Calculated results with some random noise added

bulk 2H-WS2, empty W lattice site with the O-on-S substitution as its nearest neighbour by approximate HSE06 (remark: O_S–v_W(-3) may not be converged; v_W(-3) may not be converged) => complex binding energy, O_S(0) + v_W(-3) → O_S–v_W(-3) 0.73 eV